Approximate values from a learned model for materials that may not exist (not first-principles results).

## β-Ga2O3/β-Al1.25In0.5Ga0.25O3 interface (substrate: β-Al0.5Ga1.5O3(001))
an ML model of a dielectric-dependent hybrid with spin–orbit coupling results
remark: this method failed a lab check
VBO (β-Ga2O3 − β-Al1.25In0.5Ga0.25O3): 0.04 eV